crystal; space group; system; functional; remark; result
MgHgS₂; No. 122; Be_Mg, at the chemical potential limit most favorable to the defect; ML-r2SCAN with HSE06 band edges; further charges may be stable; formation energy with Fermi level in mid gap 0.2 eV
Sr₈Al₆V₄Ni₆O₃₉; No. 2; Ru_Ni, at the chemical potential limit most favorable to the defect; ML-r2SCAN with HSE06 band edges; further charges may be stable; formation energy with Fermi level in mid gap 0.2 eV
GaNbO₄; No. 12; Gaᵢ, at the chemical potential limit most favorable to the defect; ML-r2SCAN with HSE06 band edges; further charges may be stable; formation energy with Fermi level in mid gap 0.0 eV
BiNbO₄; No. 52; N_O, at the chemical potential limit most favorable to the defect; ML-r2SCAN with HSE06 band edges; further charges may be stable; formation energy with Fermi level in mid gap 2.8 eV
MgZn₇O₈; No. 8; Hᵢ, at the chemical potential limit most favorable to the defect; ML-r2SCAN with HSE06 band edges; further charges may be stable; formation energy with Fermi level in mid gap 0.6 eV
SrAgP; No. 194; Pd_Ag, at the chemical potential limit most favorable to the defect; ML-r2SCAN with HSE06 band edges; further charges may be stable; formation energy with Fermi level in mid gap 0.2 eV
FeOF; No. 194; O_F, at the chemical potential limit most favorable to the defect; ML-r2SCAN with HSE06 band edges; further charges may be stable; formation energy with Fermi level in mid gap 1.0 eV
LiTaCu₂S₇O₁₀; No. 6; Ge_Ta; an ML model of the study of a defect (r2SCAN, against HSE06's band edges); further charges may be stable; defect's formation energy in mid-gap, under the growth that favours it 0.6 eV
BaMg₃GeN₄; No. 2; V_Ba, at the chemical potential limit most favorable to the defect; ML-r2SCAN with HSE06 band edges; further charges may be stable; formation energy with Fermi level in mid gap 2.4 eV
BeZnGe₂As₄; No. 82; In_Ge, at the chemical potential limit most favorable to the defect; ML-r2SCAN with HSE06 band edges; further charges may be stable; formation energy with Fermi level in mid gap 0.0 eV
AgAlI₄; No. 112; Te_I; an ML model of the study of a defect (r2SCAN+rVV10, against HSE06's band edges); further charges may be stable; defect's formation energy in mid-gap, under the growth that favours it 0.9 eV
BaZn₂(AsO₄)₂; No. 14; La_Ba, at the chemical potential limit most favorable to the defect; ML-r2SCAN with HSE06 band edges; further charges may be stable; formation energy with Fermi level in mid gap 0.1 eV
SrMo2O4; P3221; interstitial O, in the growth that favours it most; ML-r2SCAN with HSE06 band edges; further charges may be stable; formation energy with Fermi level in mid gap 1.2 eV
Tl₂HfO₃; No. 216; Cl_O, at the chemical potential limit most favorable to the defect; ML-r2SCAN with HSE06 band edges; further charges may be stable; formation energy with Fermi level in mid gap 1.3 eV
Ca2Hf7O16; R-3; Hf vacancy, in the growth that favours it most; ML-r2SCAN with HSE06 band edges; further charges may be stable; formation energy with Fermi level in mid gap 1.5 eV
Mg2PN3; Cmc21; S on N's site, in the growth that favours it most; ML-r2SCAN with HSE06 band edges; further charges may be stable; formation energy with Fermi level in mid gap 3.4 eV